Estimates, from a fitted model

For each compound: ML-estimated volume per atom [Å^3]; ML-estimated enthalpy of formation [eV/atom]; ML-estimated bulk modulus [GPa]; ML-estimated Vickers hardness [GPa]
InAgSO is 17.3 -0.89 69 1.95
Mn3Ti6Lu2GeO23 is 10.5 -2.93 200 10.8
Sm9Al3Fe3PbS22 is 21 -1.80 67 3.80
BiAgAs2O7 is 13.8 -1.24 76 4.07
InH12Br3O15 is 11.2 -0.60 19 1.21
AgCsC2S2O4F6 is 16.5 -1.51 14 1.65
WTaLa2O6 is 13.5 -3.04 170 9.6
TaNiRhC (P63/mmc) is 11.8 -0.43 260 6.5